{"formula": "monoclinic Fr3As2Cl9", "sg": "P2/m, monoclinic", "case": "calculated at 300 K", "xc": "ML-r2SCAN+rVV10", "isotopically pure lattice thermal conductivity [W/(m K)]": 0.45}
{"formula": "tetragonal Bi3Rh2", "sg": "I4/mmm, tetragonal", "case": "(105) surface", "xc": "ML-r2SCAN meta-GGA", "surface energy [J/m2]": 0.50}
{"formula": "amorphous tin zinc tungsten oxide (Zn/(Sn+Zn+W) = 0.24, W/(Sn+Zn+W) = 0.16)", "xc": "ML-r2SCAN with HSE06's shift", "remark": "a learned potential made the glass; this method failed a lab check", "estimated Tauc gap [eV]": 3.15}
{"formula": "trigonal Ba2CdF6", "sg": "P-3m1, trigonal", "case": "calculated at 300 K", "xc": "ML-r2SCAN meta-GGA", "isotopically pure lattice thermal conductivity [W/(m K)]": 1.48}
{"formula": "monoclinic barium ditelluride", "sg": "C2/c, monoclinic", "case": "As on the Te site", "xc": "ML-r2SCAN+rVV10 with HSE06 band edges", "remark": "further charges may be stable", "transition level above valence band (0/-1) [eV]": 0.66}
{"formula": "largely disordered LaPt on amorphous Al2O3", "xc": "ML-r2SCAN meta-GGA", "remark": "a learned potential made the glass", "unrelaxed work of separation [J/m²]": 3.05}
{"formula": "orthorhombic Tl2LuF5", "sg": "Pnma, orthorhombic", "case": "(101) surface", "xc": "ML-r2SCAN meta-GGA", "ionization energy [eV]": 6.10}
{"formula": "Bi (0001) coating on LaAlO3 (11−20)", "xc": "ML-r2SCAN+rVV10 with HSE06 band edges", "electron barrier [eV]": 1.85}